{"formula": "rhombohedral Sr₃Pt₂Al₇", "sg": "R3̄m, rhombohedral", "xc": "ML-DFT-r2SCAN", "plasma energy ħω_p [eV]": 4.2}
{"formula": "Ba₃Pb gate on a-Al₂O₃", "xc": "ML-DFT-r2SCAN", "remark": "a learned potential made the glass", "ideal work of separation with unrelaxed surfaces [J/m²]": 2.2}
{"formula": "Hg in Pd at 600 K", "xc": "ML-DFT-r2SCAN", "intergranular segregation free energy [eV]": -0.2}
{"formula": "R3̄m Bi(0001)/Fm3̄m CaO(100) interface", "xc": "ML-r2SCAN+rVV10", "remark": "this method failed a lab check", "work of separation (WoS) [J/m²]": 0.3}
{"formula": "(2 0 1̄)-oriented monoclinic Nb₂PdSe₆ surface", "sg": "C2/m, monoclinic", "xc": "an ML model of the study of adsorption in HSE06 (starting from r2SCAN+rVV10's structures)", "HSE06 ΔE_ads(H) [eV]": 0.3}
{"formula": "a-(Ta₂O₅)₀.₇₇₉(Al₂O₃)₀.₁₄₄(TiO₂)₀.₀₇₇", "xc": "ML-DFT-r2SCAN", "remark": "a learned potential made the glass", "static relative permittivity": 16}
{"formula": "monoclinic Tl₃BiF₆", "sg": "P2₁/c, monoclinic", "xc": "ML-DFT-r2SCAN", "effective mass of holes [m_0]": 1.5}
{"formula": "trigonal ScTi₂N₃", "sg": "P3̄m1, trigonal", "xc": "ML-DFT-r2SCAN", "bulk modulus B0 [GPa]": 267}
{"formula": "In2GaAs3", "sg": "P3m1", "case": "at 300 K", "xc": "ML-r2SCAN+rVV10", "κ_lat without phonon-isotope scattering [W m⁻¹ K⁻¹]": 16}
{"formula": "cubic SrAu₂", "sg": "Fd3̄m, cubic", "xc": "ML-PBEsol + spin-orbit coupling", "resistivity ρ at 300 K [μΩ-cm]": 18}
{"formula": "PdSi in contact with GaN(0001̄)", "xc": "ML-r2SCAN with HSE06 band edges", "remark": "this method failed a lab check", "φBn [eV]": 0.8}
{"formula": "Pm-3m VRh3(100) on P4/nmm BaHfN2(001)", "xc": "ML-r2SCAN+rVV10 with HSE06 band edges", "remark": "this method failed a lab check", "φBn [eV]": 0.1}
{"formula": "(3 1 0)-oriented orthorhombic YHfWO₅N surface", "sg": "Pna2₁, orthorhombic", "xc": "ML-DFT-r2SCAN", "ionization energy [eV]": 6.1}
{"formula": "BaTe3", "sg": "P-421m", "case": "I on Te's site", "xc": "ML-DFT-HSE06", "remark": "further charges may be stable", "(0/-) defect level above the top of the valence band [eV]": 1.2}
{"formula": "β-Al1.25Ga0.75O3/β-Al1.5In0.25Ga0.25O3 on β-Ga2O3(001)", "xc": "an ML model of a dielectric-dependent hybrid + spin-orbit coupling", "remark": "this method failed a lab check", "VBO (β-Al₁.₂₅Ga₀.₇₅O₃ − β-Al₁.₅In₀.₂₅Ga₀.₂₅O₃) [eV]": 0.1}
{"formula": "ThCr2Si2-type LaPd₂As₂", "case": "neutral palladium vacancy (V_Pd), Pd-rich", "xc": "ML-DFT-r2SCAN", "formation enthalpy [eV]": 0.6}